Estimates from a network trained on simulations for materials that may not exist (not simulated directly).

When the (0001) surface of CuSiAsS (R3m) is calculated with ML-r²SCAN, the energy of occupied surface states above the valence band maximum is 0.17 eV.
We ran ML-r²SCAN on the (010) surface of CaBi6O4(PO4)4 (P-1, #2) and found that its energy of occupied surface states above the valence band maximum is 0.29 eV.
We ran ML-r²SCAN on the (100) surface of LiIn2AgSe2O2 (P-1, #2) and found that its energy of occupied surface states above the valence band maximum is 0.24 eV.
We ran ML-r²SCAN on the (101) surface of Rb2SrGa6GeS11 (I-42m) and found that its energy of occupied surface states above the valence band maximum is 0.31 eV.
We ran ML-r²SCAN on the (001) surface of K6Mn2O7 (P2_1/c, #14) and found that its energy of occupied surface states above the valence band maximum is 0.26 eV.
When the (100) surface of GaS2 (Pa-3) is calculated with ML-r²SCAN, the energy of occupied surface states above the valence band maximum is 0.15 eV.
When the (01-1) surface of Li3Al(BO3)2 (P-1, #2) is calculated with ML-r²SCAN, the energy of occupied surface states above the valence band maximum is 0.7 eV.
We ran ML-r²SCAN+rVV10 on the (010) surface of C14H28Ag2O20 (P-1, #2) and found that its energy of occupied surface states above the valence band maximum is 0.18 eV.
When the (100) surface of Cr4Ni3MoAu2O13 (P-1, #2) is calculated with ML-r²SCAN+U, the energy of occupied surface states above the valence band maximum is 0.23 eV.
When the (010) surface of C12H14O16Mg3 (P-1, #2) is calculated with ML-r²SCAN+rVV10, the energy of occupied surface states above the valence band maximum is 0.38 eV.
When the (210) surface of BeAl2Si2O8 (I4_1/acd, #142) is calculated with ML-r²SCAN, the energy of occupied surface states above the valence band maximum is 1.4 eV.
We ran ML-r²SCAN on the (100) surface of CaTeO3 (P41) and found that its energy of occupied surface states above the valence band maximum is 0.23 eV.
We ran ML-r²SCAN on the (100) surface of Mn(N3)2 (P2_1/m, #11) and found that its energy of occupied surface states above the valence band maximum is 0.32 eV.
We ran ML-r²SCAN+U on the (21-30) surface of RbMgCl3 (P6_3/mmc, #194) and found that its energy of occupied surface states above the valence band maximum is 0.50 eV.
When the (101) surface of ZnCo2MoO7 (I41/a) is calculated with ML-r²SCAN, the energy of occupied surface states above the valence band maximum is 0.29 eV.
When the (110) surface of Ga3FeO6 (Pmc21) is calculated with ML-r²SCAN, the energy of occupied surface states above the valence band maximum is 0.26 eV.